| crystal | symmetry | case | functional | energy of formation [eV] |
|---|---|---|---|---|
| HgNb$_2$O$_6$ | P2$_1$/c | neutral V$_{O}$, O-rich | ML-DFT-r2SCAN | 2.81 |
| Rb$_6$ZnS$_4$ | P6$_3$mc | neutral V$_{S}$, S-rich | ML-r2SCAN+rVV10 | 4.10 |
| Hf3CBi2 | Immm | neutral Hf vacancy, Hf-rich | ML-DFT-r2SCAN | 2.03 |
| La$_4$SiAs$_2$Se | P2/m | neutral V$_{As}$, As-rich | ML-r2SCAN+rVV10 | 3.64 |
| FeSb2Se4 | C2/m | neutral Sb vacancy, Sb-rich | ML-r2SCAN+rVV10 | 0.78 |
| La$_2$NiSnS$_6$ | P$\bar{3}$m1 | neutral V$_{S}$, S-rich | ML-r2SCAN+rVV10 | 1.26 |
| CoNi$_6$Ga | P4/mmm | neutral V$_{Ni}$, Ni-rich | ML-DFT-r2SCAN | 1.40 |
| FeCrSi2 | Pbam | neutral Cr vacancy, Cr-rich | ML-DFT-r2SCAN | 1.51 |
| C$_{12}$H$_{19}$N$_3$O$_3$ | P2$_1$ | neutral V$_{O}$, O-rich | ML-DFT-r2SCAN | 2.83 |
| Zr$_3$RuS$_6$ | R$\bar{3}$ | neutral V$_{Ru}$, Ru-rich | ML-r2SCAN+rVV10 | 0.12 |
| Mg4Si3 | Pnma | neutral Mg vacancy, Mg-rich | ML-DFT-r2SCAN | 0.94 |
| CsNaGeS$_3$ | C2/m | neutral V$_{S}$, S-rich | ML-r2SCAN+rVV10 | 1.49 |
| Cu$_2$CdSiSe$_4$ | Pmn2$_1$ | neutral V$_{Cu}$, Cu-rich | ML-DFT-r2SCAN | 0.13 |
| Ba3Ga2Ge4 | I41/amd | neutral Ge vacancy, Ge-rich | ML-DFT-r2SCAN | 1.19 |
| Bi2Fe4S9 | Pbam | neutral S vacancy, S-rich | ML-r2SCAN+U | 1.44 |
| Bi2As2Se3 | R-3m | neutral Se vacancy, Se-rich | ML-DFT-r2SCAN | 1.47 |